Task: estimate the ML-r²SCAN result for glassy As$_{51}$S$_{49}$ (at.%) (remark: a learned potential made the glass).
Answer: low-frequency dielectric constant 9.4

Q: What does ML-r²SCAN give for amorphous Bi94Ge6 oxide (remark: a learned potential made the glass)?
A: The low-frequency dielectric constant is 25.0.

Q: What does ML-r²SCAN give for amorphous K50Si40Na10 oxide (remark: a learned potential made the glass)?
A: The low-frequency dielectric constant is 6.81.

Task: estimate the ML-r²SCAN result for glassy (SiO$_{2}$)$_{0.764}$(Y$_{2}$O$_{3}$)$_{0.124}$(HfO$_{2}$)$_{0.112}$ (remark: a learned potential made the glass).
Answer: low-frequency dielectric constant 7.5

Q: What does ML-r²SCAN give for glassy Ge$_{24}$As$_{11}$Te$_{47}$Se$_{18}$ (at.%) (remark: a learned potential made the glass)?
A: The low-frequency dielectric constant is 18.9.

Q: What does ML-r²SCAN give for glassy Zr$_{0.44}$La$_{0.35}$Al$_{0.21}$O$_{1.38}$N$_{0.23}$ (remark: a learned potential made the glass)?
A: The low-frequency dielectric constant is 22.3.

Task: estimate the ML-r²SCAN result for glassy Hf$_{0.61}$Al$_{0.24}$Nb$_{0.15}$O$_{0.8}$N$_{0.77}$ (remark: a learned potential made the glass).
Answer: low-frequency dielectric constant 22.4

Task: estimate the ML-r²SCAN result for glassy La$_{0.43}$Al$_{0.22}$Hf$_{0.18}$Zr$_{0.17}$O$_{1.1}$N$_{0.39}$ (remark: a learned potential made the glass).
Answer: low-frequency dielectric constant 21.9

Q: What does ML-r²SCAN give for glassy Si$_{59}$H$_{41}$ (density 2.285 g/cm³) (remark: a learned potential made the glass)?
A: The low-frequency dielectric constant is 13.5.

Q: What does ML-r²SCAN give for glassy (MgO)$_{0.667}$(Al$_{2}$O$_{3}$)$_{0.333}$ (remark: a learned potential made the glass)?
A: The low-frequency dielectric constant is 9.1.

Task: estimate the ML-r²SCAN result for glassy (La$_{2}$O$_{3}$)$_{0.604}$(Lu$_{2}$O$_{3}$)$_{0.236}$(GeO$_{2}$)$_{0.113}$(Al$_{2}$O$_{3}$)$_{0.047}$ (remark: a learned potential made the glass).
Answer: low-frequency dielectric constant 21.5

Task: estimate the ML-r²SCAN result for amorphous Sb40As10Se50 (remark: a learned potential made the glass).
Answer: low-frequency dielectric constant 26.9

Task: estimate the ML-r²SCAN result for amorphous Si53H47 at 2.072 g/cm³ (remark: a learned potential made the glass).
Answer: low-frequency dielectric constant 11.1

Task: estimate the ML-r²SCAN result for amorphous Si29Te29W21B21 oxide (remark: a learned potential made the glass).
Answer: low-frequency dielectric constant 9.3

Q: What does ML-r²SCAN give for glassy Bi$_{0.52}$La$_{0.48}$O$_{1.27}$N$_{0.16}$ (remark: a learned potential made the glass)?
A: The low-frequency dielectric constant is 23.5.

Task: estimate the ML-r²SCAN result for glassy (ZnO)$_{0.582}$(La$_{2}$O$_{3}$)$_{0.27}$(Nb$_{2}$O$_{5}$)$_{0.149}$ (remark: a learned potential made the glass).
Answer: low-frequency dielectric constant 21.6